Predictions of a model fitted to DFT (not simulated directly):

With an ML model of a dielectric-dependent hybrid with spin–orbit coupling, we obtain for β-AlGaO₃/β-Ga₂O₃ on β-Al₀.₂₅Ga₁.₇₅O₃(2̄01) (remark: this method failed a lab check) a valence band lineup (β-AlGaO₃ measured from β-Ga₂O₃) of -0.18 eV. With ML-DFT-r2SCAN, we obtain for Sc2Ir3Bi in R3 a formation energy of -0.64 eV per atom. Calculations on the (011) surface of C4H6N2O3 in P212121 with ML-r2SCAN+U+rVV10 yield an E_surf of 0.21 J m⁻². With ML-DFT-r2SCAN, we obtain for K7LiTe in P2221 a predicted band gap of 0.00 eV. Calculations on the (100) face of barium aluminum arsenide (Ba₃AlAs₃) in No. 62 with ML-DFT-r2SCAN yield an ionization energy of 2.74 eV. With ML-DFT-r2SCAN, we obtain for the La-Ga-Re-Tc compound La₆Ga₁₀ReTc in No. 189 a formation energy of -0.55 eV per atom. With ML-r2SCAN+rVV10, we obtain for Sn–B–O glass (29.1 at.% Sn, 5.1 at.% B and 65.8 at.% O) (remark: a learned potential made the glass) a formation energy of -1.80 eV per atom. With ML-HSE06 with spin–orbit coupling, we obtain for InAs/In₀.₅₆₂₅Al₀.₃₁₂₅Ga₀.₁₂₅As₀.₈₇₅Sb₀.₁₂₅ on GaSb(001) (remark: this method failed a lab check) a valence band lineup (InAs measured from In₀.₅₆₂₅Al₀.₃₁₂₅Ga₀.₁₂₅As₀.₈₇₅Sb₀.₁₂₅) of -0.07 eV. Calculations on Ti/Zr site exchange in Zr₃Ti₇SbAs₈N in No. 8 (charge: 0) with ML-DFT-r2SCAN yield an energy required to interchange two atoms on nearby lattice sites of 0.07 eV. Calculations on Sr₂In₂Sn₄Ir₄Pd₂Au in No. 8 with ML-DFT-r2SCAN yield a formation energy of -0.49 eV per atom. Calculations on K₆CuSi₂O₈ in No. 2 (T = 300 K) with ML-DFT-r2SCAN yield a lattice thermal conductivity κ_pure of isotopically pure material of 1.26 W/(m K). Calculations on GeTeSe glass (atomic ratio Ge:Te:Se = 16:47:37) with ML-r2SCAN+rVV10 (remark: a learned potential made the glass) yield a formation energy of -0.02 eV per atom. With ML-DFT-r2SCAN, we obtain for the (0001) face of scandium zirconium silicide (Sc₂Zr₃Si₃) in No. 193 a workfunction of 2.99 eV. Calculations on ZrCuFeP glass (atomic ratio Zr:Cu:Fe:P = 41:23:16:20) with ML-DFT-r2SCAN (remark: a learned potential made the glass; the modulus is about 15% above a fully relaxed glass's) yield a modulus of elasticity in tension of 112 GPa. With ML-r2SCAN with hybrid band edges, we obtain for LaLuO₃/1L MoTe₂ (remark: a learned potential made the glass; this method failed a lab check) a conduction band lineup (LaLuO₃ measured from MoTe₂) of 3.08 eV. Calculations on Na_S in sodium indium aluminum sulfide (Na₂InAlS₄) in No. 82 (at the chemical potential limit most favorable to the defect) with ML-r2SCAN with HSE06 band edges (remark: further charges may be stable) yield an energy of defect formation with the Fermi level at the gap centre of 1.60 eV.